# Predictions of a model fitted to DFT for possibly hypothetical materials (not first-principles results)

Calculations on MnPd6Pt2 (C2/m) with ML-r2SCAN meta-GGA yield a reflectivity (633 nm) of 70.1 %.